Learned estimates of DFT results for possibly hypothetical materials.

[ML-r²SCAN] Y3MoGd3C8 (space group R-3m): minimum principal-axis bare plasma energy ħω_p,min = 1.80 eV
[ML-r²SCAN] La2Ni3MnSn4 (space group P-4m2): minimum principal-axis bare plasma energy ħω_p,min = 2.23 eV
[ML-r²SCAN] CaPtSn4 (space group P21/m): minimum principal-axis bare plasma energy ħω_p,min = 3.82 eV
[ML-r²SCAN] TiWSi (space group Pnma): minimum principal-axis bare plasma energy ħω_p,min = 2.99 eV
[ML-r²SCAN] Zr2Cu3Zn (space group P4/mmm): minimum principal-axis bare plasma energy ħω_p,min = 3.33 eV
[ML-r²SCAN] Ba3MgPt8 (space group R3m): minimum principal-axis bare plasma energy ħω_p,min = 3.37 eV
[ML-r²SCAN] Ba5YMg6 (space group Immm): minimum principal-axis bare plasma energy ħω_p,min = 2.38 eV
[ML-r²SCAN] La2In2Sn (space group P42/nmc): minimum principal-axis bare plasma energy ħω_p,min = 2.10 eV
[ML-r²SCAN] LuFeSiNiSb (space group C2/m): minimum principal-axis bare plasma energy ħω_p,min = 2.01 eV
[ML-r²SCAN] ZrCo2Zn5 (space group Immm): minimum principal-axis bare plasma energy ħω_p,min = 2.93 eV
[ML-r²SCAN] HoHf2Ti3Zn8Sn (space group P-3): minimum principal-axis bare plasma energy ħω_p,min = 1.99 eV
[ML-r²SCAN] FeTa3Mn4 (space group P4/mmm): minimum principal-axis bare plasma energy ħω_p,min = 2.93 eV